Surrogate-model predictions (not simulated directly):

Ta in Ru at 650 K
functional: ML-DFT (r2SCAN)
GB segregation free energy: -0.3 eV

Pt6O (space group Pnma)
functional: ML-DFT (r2SCAN)
unscreened plasma frequency: 4.2 eV

Au4Pt2Sn3Cu13Ti2 (space group C2/m)
functional: ML-r2SCAN, quasi-harmonic to first order
direction-averaged linear expansion coefficient α_L(300 K) computed with the r2SCAN functional: 15 ppm/°C

crystalline Ir3Cu on an amorphous HfO2 substrate, with 4.5 O/nm² at the interface
functional: ML-DFT (r2SCAN)
remark: a learned potential made the glass
work of adhesion W_ad for rigid separation: 1.8 J/m2

AlAs0.1875P0.8125/Zn0.0625Cd0.375Mg0.5625S on ZnSe(001)
functional: ML-HSE06 + spin-orbit coupling
remark: this method failed a lab check
valence band offset ΔE_v (positive if lower in Zn0.0625Cd0.375Mg0.5625S): 1.4 eV

NbN (100)–ML MoSi2N4 interface
functional: ML-r2SCAN+rVV10
work of adhesion W_adh for rigid separation: 0.7 J/m2

Ga2Gd (space group Fd-3m)
functional: ML-DFT (PBEsol)
modulus of elasticity in shear: 55 GPa

Ir5La2P3 (space group Ibam)
functional: ML-DFT (r2SCAN)
bulk modulus B_0: 196 GPa

Ir(111) on TaB(101) (CrB structure)
functional: ML-r2SCAN+rVV10
remark: this method failed a lab check
W_sep: 5.0 J/m2

In3Ni on an amorphous ZrO2 substrate, with 7 O/nm² at the interface
functional: ML-DFT (r2SCAN)
remark: a learned potential made the glass; this method failed a lab check
effective work function: 4.8 eV

largely disordered PtY on an amorphous ZrO2 substrate
functional: ML-DFT (r2SCAN)
remark: a learned potential made the glass
work of adhesion W_ad for rigid separation: 4.1 J/m2

C12H16N2O5S (space group P-1)
functional: ML-r2SCANh
static ε_r: 4.0

ZrRu/4H-SiC (000-1) Schottky contact
functional: ML-DFT (r2SCAN)
interfacial energy: 2.0 J/m2

BiAgTeSe (space group Cc), antimony incorporated on the selenium sublattice
functional: ML-r2SCAN+rVV10 with HSE06 band edges
remark: further charges may be stable
acceptor level (0/-1) above E_v: 0.0 eV

Cs2Mg(SeO4)2·6H2O Tutton's salt
functional: ML-DFT (r2SCAN)
ΔH_f: -1.3 eV atom⁻¹

Au2Ti3C2 (space group P6_3mc)
functional: ML-revTPSS
predicted band gap E_g: 0.0 eV